Estimated by a model fitted to DFT

Mg(0001) deposited on NaMgAs(101) was studied in surrogate r2SCAN+rVV10 (remark: this method failed a lab check: work of separation), where its work of separation equals 0.54 J/m².
P42/mnm MoO2(101) on P42/m La2Pd2O5(110) was studied in surrogate r2SCAN+rVV10 (remark: this method failed a lab check: work of separation), where its work of separation equals 1.92 J/m².
NbGe2(10-10) deposited on TiAl(101) was studied in surrogate r2SCAN+rVV10, where its work of separation equals 3.27 J/m².
Ca3WO6(10-1) deposited on PrScO3(001) was studied in surrogate r2SCAN+rVV10, where its work of separation equals 2.75 J/m².
ScAl3(110) deposited on tetragonal BaTiO3(110) was studied in surrogate r2SCAN+rVV10 (remark: this method failed a lab check: work of separation), where its work of separation equals 1.95 J/m².
P-3m1 HfSe2(0001) on C2/c GdNbO4(110) was studied in surrogate r2SCAN+rVV10, where its work of separation equals 0.38 J/m².
Within surrogate r2SCAN+rVV10, the TaN(110) (rock salt type)/TiAl(101) interface (remark: this method has passed no lab check, and failed one on pairs that react) is found to have a work of separation of 3.81 J/m².
SmRh(110) deposited on KErTe2(10-14) was studied in surrogate r2SCAN+rVV10 (remark: this method failed a lab check: work of separation), where its work of separation equals 1.15 J/m².
Within surrogate r2SCAN+rVV10, I4/m Nb5Se4(110) on P21/c LaVO4(010) (remark: this method failed a lab check: work of separation) is found to have a work of separation of 1 J/m².
Within surrogate r2SCAN+rVV10, P63/mmc Sr(10-10) on Pmmn Cu3Ge(100) is found to have a work of separation of 1.77 J/m².
Within surrogate r2SCAN+rVV10, the TiSi-terminated Mn5Si3-type Ti5Si3(10−11)/Pd(111) interface (remark: this method has passed no lab check, and failed one on pairs that react) is found to have a work of separation of 4.54 J/m².
Within surrogate r2SCAN+rVV10, Fm-3m Rh2P(110) on F-43m CuCl(110) (remark: this method failed a lab check: work of separation) is found to have a work of separation of 1.37 J/m².
Within surrogate r2SCAN+rVV10, K2PtS2(011) deposited on InSb(110) is found to have a work of separation of 0.24 J/m².
NbP(001) deposited on CoPt(001) was studied in surrogate r2SCAN+rVV10, where its work of separation equals 4.23 J/m².
Within surrogate r2SCAN+rVV10, the andalusite-type Al2SiO5(001)/Pt(001) interface (remark: this method failed a lab check: a work of adhesion's change between two substrates) is found to have a work of separation of 0.96 J/m².
NbP(001) deposited on SnO(001) was studied in surrogate r2SCAN+rVV10 (remark: this method failed a lab check: work of separation), where its work of separation equals 1.71 J/m².
Within surrogate r2SCAN+rVV10, Zr5Al3C(0001) deposited on NaInSe2(01-12) (remark: this method failed a lab check: work of separation) is found to have a work of separation of 2.25 J/m².
Cr2AlC(0001) deposited on ScGe(001) was studied in surrogate r2SCAN+rVV10, where its work of separation equals 3.39 J/m².
monoclinic HfZrO4(001) [ferroelectric hafnia (100)] deposited on t-HfO2(001) was studied in surrogate r2SCAN+rVV10, where its work of separation equals 3.65 J/m².
Within surrogate r2SCAN+rVV10, As2O5(101) deposited on MnF2(100) is found to have a work of separation of 0.53 J/m².
La4Ti3O12(0001) deposited on K2Te(111) was studied in surrogate r2SCAN+rVV10, where its work of separation equals 0.96 J/m².
Within surrogate r2SCAN+rVV10, NbB2(10-11) deposited on Y5Ge3(10-10) is found to have a work of separation of 3.05 J/m².
NbO(100) deposited on BaNbO3(110) was studied in surrogate r2SCAN+rVV10, where its work of separation equals 2.13 J/m².
Within surrogate r2SCAN+rVV10, Pm-3m HfIr3(100) on Fm-3m Co2FeAl(100) is found to have a work of separation of 6.43 J/m².
C2/c BiO2(11-1) on R3m Ga3PO7(11-20) was studied in surrogate r2SCAN+rVV10, where its work of separation equals 1.55 J/m².
Sn(100) on O-ended PtCoO2(01−11) (delafossite structure) was studied in surrogate r2SCAN+rVV10 (remark: this method has passed no lab check, and failed one on pairs that react), where its work of separation equals 1.89 J/m².
Within surrogate r2SCAN+rVV10, the rutile-type ZnF2(110)/Ni(001) interface (remark: this method failed a lab check: a work of adhesion's change between two substrates) is found to have a work of separation of 0.96 J/m².
R-3m KLaTe2(0001) on Pnma YCuS2(100) was studied in surrogate r2SCAN+rVV10, where its work of separation equals 0.27 J/m².
Ga(111) deposited on Te(10-10) was studied in surrogate r2SCAN+rVV10 (remark: this method failed a lab check: work of separation), where its work of separation equals 0.78 J/m².
P63/mmc Nb2GaC(0001) on Pm-3m Ba3SnO(100) was studied in surrogate r2SCAN+rVV10, where its work of separation equals 2.11 J/m².
P42/mnm Ti2N(110) on Fm-3m Pt(110) was studied in surrogate r2SCAN+rVV10, where its work of separation equals 6.76 J/m².
TiSi2(021) [Cmcm] deposited on Y2O3(110) was studied in surrogate r2SCAN+rVV10 (remark: this method failed a lab check: work of separation), where its work of separation equals 1.51 J/m².